compound, space group, case, method, remark, result
crystalline Mo3SrN4 on amorphous Al2O3 with 4.5 O/nm² between them, -, -, ML-r2SCAN, a learned potential made the glass, work of separation with slabs frozen at the interface geometry 3.1 J/m^2
2L-CaTa2N2H10, -, -, ML-r2SCAN+rVV10, this method failed a lab check, ideal work of separation 0.42 J/m^2
Ga2TcIn, "P4/mmm, #123", -, ML-r2SCAN+rVV10, -, B0 125 GPa
Sc2ZrInP2S2, "R-3m, #166", -, ML-r2SCAN, -, G 43 GPa
cubic KBr(100) on an orthorhombic MgSiN2(100) substrate, -, -, ML-r2SCAN+rVV10 with HSE06 band edges, -, valence band discontinuity ΔEv (positive if higher in KBr) -1.2 eV
"Ba–Mg–O–N glass (49.4 at.% Ba, 8.7 at.% Mg, 9.6 at.% O and 32.3 at.% N)", -, -, ML-r2SCAN+rVV10, a learned potential made the glass, density ρ 5.0 g/cm³
CdGaPO, "R3m, #160", -, ML-r2SCAN, -, mean κ_lat at 300 K with no phonon–isotope scattering (r2SCAN phonon BTE) 16 W m⁻¹ K⁻¹
Ca2SiO4, I4/mmm, interstitial S, "an ML model of the study of a defect (r2SCAN, against HSE06's band edges)", further charges may be stable, E_f(defect) at EF = (EV + EC)/2 for the most favorable chemical potentials 6.5 eV
Na3GaS3, "P21/c, #14", -, ML-r2SCAN+rVV10, without LO-TO splitting, ω_max(Γ) 391 cm-1
(130) K2NaBP2 surface, "Ibam, #72", from the bulk band edges, ML-HSE06, -, ionisation energy 3.1 eV
"SrHfxTi1−xO3 (x = 0.5)–BaxPb1−xSnO3 (x = 0.5) heterointerface, strained to KNbS3 (001)", -, -, an ML model of a dielectric-dependent hybrid + SOC, this method failed a lab check, conduction band discontinuity ΔEc (positive if higher in Ba0.5Pb0.5SnO3) -1.3 eV
(001) SrCu2(GaO3)2 surface, "I4/mcm, #140", from the bulk band edges, ML-HSE06, -, ionisation energy 4.0 eV
Zr9ZnBiN4, "Pm-3m, #221", -, ML-r2SCAN, -, intraband plasma frequency 3.1 eV
ZnSiP2, "I-42d, #122", Nb substituting for Zn, ML-r2SCAN with HSE06 band edges, further charges may be stable, E(+/0) - E_VBM 1.0 eV
ZrGeO3, Cc, -, ML-r2SCAN, -, B0 63 GPa
(101) C20H30Se surface, "C2, #5", -, ML-r2SCAN, -, r2SCAN-calculated nitrogen adsorption energy ΔE_N 1.7 eV